Calculated results with some random noise added

With approximate HSE06, we obtain for a S_O substitution paired with S at an O site in β-Ga2O3 a E_C − ε(+2/0) of 2.07 eV. Calculations on substitutional Lu on the Hf sublattice in HfO2 (space group Pca21) with approximate HSE06 yield a 0/-1 level below the conduction band minimum of 5.13 eV. Calculations on a complex of F at an interstitial site and the Li-on-Ga substitution at nearest-neighbour separation in wurtzite GaN with approximate HSE06 (remark: Li_Ga–F_i(+1) can rearrange into a lower defect; Li_Ga–F_i(0) can rearrange into a lower defect; Li_Ga–F_i can rearrange into a lower defect) yield a distance of the +1/0 level below the conduction band of 2.92 eV. Calculations on a vacant zirconium site beside tantalum at a zirconium site in monoclinic ZrO2 with approximate HSE06 (remark: the host may rearrange around Ta_Zr–v_Zr(+1); the host may rearrange around Ta_Zr–v_Zr(0)) yield a E_C − ε(+1/0) of 3.49 eV.